Machine-learning estimates for possibly hypothetical materials (not simulated directly)

tetragonal Ba1 S2 Sr1 (space group #123) | ML-r²SCAN+rVV10 shifted to the HSE06 gap | refractive index at 589 nm (across c) 2.2
Rb4Y3NpSe8 (space group R-3m) | ML-r²SCAN shifted to the HSE06 gap | refractive index at 589 nm (across c) 2.6